These calculated values have been blurred a little, so none is exact.

Here the Eb for neutral defects (positive if bound) for the complex formed by C replacing O and F replacing O in monoclinic Ga2O3 is given by approximate HSE06 hybrid DFT as about 1.42 eV.
Approximate HSE06 hybrid DFT puts the Eb for neutral defects (positive if bound) for the complex formed by O replacing As and O replacing As in cubic AlAs (remark: the host may rearrange around O_As–O_As(0)) at about 1.49 eV.
We report the approximate HSE06 hybrid DFT Eb for neutral defects (positive if bound) for the complex formed by Cl replacing O and La replacing Al in alpha-Al2O3 as 1.23 eV.
Entry for Si on B's site next to a vacancy of B in h-BN (P63/mmc) (remark: v_B can rearrange into a lower defect): approximate HSE06 hybrid DFT Eb for neutral defects (positive if bound) = about 4.19 eV.
